{"formula": "Si25C23", "sg": "P3m1", "xc": "ML-r²SCAN", "density ρ [g cm⁻³]": 3.12}
{"formula": "Al₂Zn₅Sn", "sg": "Cmcm", "xc": "ML-r²SCAN", "density ρ [g cm⁻³]": 6.07}